Surrogate-model predictions (not calculations).

When amorphous SiO2/HfO2 with an oxide layer of 75% Rb and 25% Ge is calculated with ML-r²SCAN (remark: a learned potential made the glass; this method failed a lab check; the HfO2 is largely crystalline), the ΔVt is -1.63 V.

We ran ML-r²SCAN on non-crystalline Hf0.75Si0.25O1.11N0.6 (remark: a learned potential made the glass) and found that its ε(0) is 18.

When the P-3m1 PtSe2 (0001)/R-3 CaPtF6 (11-20) interface, lattice match 2 is calculated with ML-r²SCAN+rVV10 with HSE06 band edges (remark: this method failed a lab check), the electron barrier height is 0.8 eV.

We ran ML-r²SCAN on TiTa2Nb2 (C2/m) and found that its ΔHf is 0.0 eV per atom.

We ran ML-r²SCAN, quasi-harmonic to first order on EuSi2O2N2 (#15) and found that its direction-averaged linear expansion coefficient αL(300 K) computed with the r2SCAN functional is 7 ppm/K.

We ran ML-r²SCAN on a RhSi/SiGe (001) Schottky junction and found that its energy per unit interface area is 1.3 J m-2.

When Sc2Ir2O7 (Fd-3m) is calculated with ML-r²SCAN (remark: without LO-TO splitting), the highest Γ-point phonon frequency is 740 cm-1.

We ran ML-HSE06 on a missing vanadium atom (Va_V) in magnesium vanadium rhenium telluride (MgVRe2Te4) (#121) (remark: further charges may be stable) and found that its acceptor level (-/0) above Ev is 0.5 eV.

We ran ML-r²SCAN+rVV10 on Pa-3 PtAs2(100) on Pnma CaSc2O4(100) (remark: this method failed a lab check) and found that its work of separation is 0.8 J m-2.

We ran ML-r²SCANh on strontium calcium hafnium oxide (SrCaHf2O6) (#148) and found that its high-frequency relative permittivity is 3.5.

We ran an ML model of a dielectric-dependent hybrid + SOC on the K0.5Na0.5TaO3–BiGaO3 heterointerface, strained to PrScO3 (001) (remark: this method failed a lab check) and found that its CBM of BiGaO3 relative to K0.5Na0.5TaO3 is 0.1 eV.

We ran ML-HSE06 on Tl2Ti3P6TeO24 (#146) and found that its predicted Eg is 3.0 eV.

We ran ML-r²SCAN+rVV10 with HSE06 band edges on a nitrogen substitutional on tellurium (N_Te) in Ag2SnTe2Se (#36) (remark: further charges may be stable) and found that its acceptor level (-/0) above Ev is 0.1 eV.

We ran ML-r²SCAN+rVV10 on rubidium gadolinium zinc telluride (RbGdZnTe3) (#63) (300 K) and found that its isotopically pure κph is 1.0 W/mK.

When amorphous Al70Ga27La3 oxide is calculated with ML-r²SCAN (remark: a learned potential made the glass), the predicted gap with tail states is 3.7 eV.

We ran ML-HSE06 + SOC on the Al0.0625Ga0.9375As0.4375P0.5625–GaSb heterointerface, strained to GaSb (001) (remark: this method failed a lab check) and found that its CBM of GaSb relative to Al0.0625Ga0.9375As0.4375P0.5625 is 0.6 eV.